Compound & Space group & System & Theory & Remark & Result \\
\hline
a-Mg$_{0.47}$Ta$_{0.39}$Bi$_{0.14}$O$_{1.655}$ & - & - & ML-r2SCAN with HSE06's shift & a learned potential made the glass; this method failed a lab check & predicted optical band gap (Tauc) 4.5 eV \\
InP/In0.375Ga0.625As on In0.25Al0.75As(001) & - & - & ML-HSE06 + SOC & this method failed a lab check & VBO (InP − In$_{0.375}$Ga$_{0.625}$As) -0.4 eV \\
Be2NbGe2SbO10 & P-1 & - & ML-G0W0 with spin-orbit coupling & - & predicted E$_g$ 4.9 eV \\
SnIn$_2$S(001) surface & I4$_1$/amd & - & ML-r2SCAN+rVV10 & - & workfunction 4.2 eV \\
Mg$_6$V(311) surface & Fm$\bar{3}$m & - & ML-r2SCAN+rVV10 & - & workfunction 3.7 eV \\
AlFeGe2 & Cmcm & (130) surface & ML-r2SCAN & - & workfunction 4.4 eV \\
a-(SiO$_2$)$_{0.947}$(Sc$_2$O$_3$)$_{0.053}$ & - & - & an ML model of a learned potential & - & mass per unit volume 2.3 g/cm^3 \\
In$_x$Ga$_{1-x}$As (x = 0.5)/MgSe$_{1-x}$Te$_x$ (x = 0.0625) interface (substrate: InP(110)) & - & - & ML-HSE06 + SOC & this method failed a lab check & VBO (In$_{0.5}$Ga$_{0.5}$As − MgSe$_{0.9375}$Te$_{0.0625}$) 1.6 eV \\